Estimates for ideal, clean interfaces

ML-predicted r2SCAN+rVV10 predicts that a film of Rh(111) on Zr5Ge3(0001) has a work of separation W_sep of 4.25 J/m2. ML-predicted r2SCAN+rVV10 gives Pm-3m HoMg(100) on P-1 HfZrO4(001) [baddeleyite (001)] (remark: this method failed a lab check: work of separation) a work of separation W_sep of 2.96 J/m2. ML-predicted r2SCAN+rVV10 predicts that a film of Li(110) on CsCl(110) (remark: this method failed a lab check: work of separation) has a work of separation W_sep of 0.35 J/m2. ML-predicted r2SCAN+rVV10 gives a film of AlB2(10-12) on Na(110) a work of separation W_sep of 1.41 J/m2. ML-predicted r2SCAN+rVV10 gives I4/m Ba2CaWO6(110) on F-43m VFeSb(100) a work of separation W_sep of 2.02 J/m2. ML-predicted r2SCAN+rVV10 gives a film of PtSi(100) on ThNi2(10-10) a work of separation W_sep of 4.31 J/m2. ML-predicted r2SCAN+rVV10 predicts that F-43m ZnSe(111)A on R3m InSe(0001) has a work of separation W_sep of 0.34 J/m2. ML-predicted r2SCAN+rVV10 gives a film of CdF2(111) on RbLuO2(10-14) a work of separation W_sep of 0.87 J/m2. ML-predicted r2SCAN+rVV10 gives P-3m1 Hf2N2S(0001) on Pmn21 Cu2ZnSiS4(010) a work of separation W_sep of 1.05 J/m2. ML-predicted r2SCAN+rVV10 gives a film of Zr9S2(001) on bcc W(100) a work of separation W_sep of 5.79 J/m2. ML-predicted r2SCAN+rVV10 predicts that a film of Pd(111) on Ni2B(211) has a work of separation W_sep of 4.27 J/m2. ML-predicted r2SCAN+rVV10 predicts that a film of cubic CdS(110) on Sr3BiN(110) has a work of separation W_sep of 1.28 J/m2. ML-predicted r2SCAN+rVV10 predicts that a film of Co2Al9(001) on MoB(001) has a work of separation W_sep of 4 J/m2. ML-predicted r2SCAN+rVV10 gives a film of Ba2ZrO4(110) on InGaO3(0001) a work of separation W_sep of 2.07 J/m2. ML-predicted r2SCAN+rVV10 predicts that a film of GaP(110) on BaSb2O6(10-11) has a work of separation W_sep of 0.94 J/m2. ML-predicted r2SCAN+rVV10 gives a film of bcc W(111) on Ag2BaSnS4(010) (remark: this method failed a lab check: work of separation) a work of separation W_sep of 2.3 J/m2. ML-predicted r2SCAN+rVV10 gives a film of MgAg(100) on HfMo2(100) a work of separation W_sep of 3.1 J/m2. ML-predicted r2SCAN+rVV10 predicts that a film of In(110) on ZnSnF6(01-12) (remark: this method failed a lab check: work of separation) has a work of separation W_sep of 0.44 J/m2. ML-predicted r2SCAN+rVV10 gives P-3m1 CaMg2N2(0001) on P4/nmm LiOH(001) a work of separation W_sep of 0.59 J/m2. ML-predicted r2SCAN+rVV10 predicts that a film of BaNb4O6(001) on LiGa(110) has a work of separation W_sep of 1.29 J/m2. ML-predicted r2SCAN+rVV10 gives a film of CaF2(111) on NaLuS2(10-14) a work of separation W_sep of 0.54 J/m2. ML-predicted r2SCAN+rVV10 predicts that a film of SrSn(001) on BaCO3(001) (remark: this method failed a lab check: work of separation) has a work of separation W_sep of 0.79 J/m2. ML-predicted r2SCAN+rVV10 predicts that a film of ScAl3(110) on In(110) has a work of separation W_sep of 1.88 J/m2. ML-predicted r2SCAN+rVV10 predicts that I4/mmm Gd2BiO2(001) on Fm-3m HfO2(110) (remark: this method failed a lab check: work of separation) has a work of separation W_sep of 2.13 J/m2. ML-predicted r2SCAN+rVV10 predicts that a film of TbHg(110) on fcc Co(110) has a work of separation W_sep of 3.14 J/m2. ML-predicted r2SCAN+rVV10 predicts that a film of Ag(111) on Si2N2O(010) (remark: this method failed a lab check: work of separation) has a work of separation W_sep of 1.15 J/m2. ML-predicted r2SCAN+rVV10 predicts that a film of Cu(100) on ZnV2O6(10-1) (remark: this method failed a lab check: work of separation) has a work of separation W_sep of 1.18 J/m2. ML-predicted r2SCAN+rVV10 predicts that a film of YMg(100) on NbP(101) has a work of separation W_sep of 3.52 J/m2. ML-predicted r2SCAN+rVV10 gives Ca(111)/Sc-terminated aluminium diboride-structured ScB2(11−21) (remark: this method has passed no lab check, and failed one on pairs that react) a work of separation W_sep of 1.36 J/m2. ML-predicted r2SCAN+rVV10 predicts that a film of cubic CuI(110) on PbClF(001) has a work of separation W_sep of 0.22 J/m2. ML-predicted r2SCAN+rVV10 gives P63/mmc PdTe(0001) on P63/mcm Ti5Si3(10-10) a work of separation W_sep of 3.93 J/m2. ML-predicted r2SCAN+rVV10 gives P6322 Ni3N(0001) on R-3m Bi(01-12) a work of separation W_sep of 2.46 J/m2.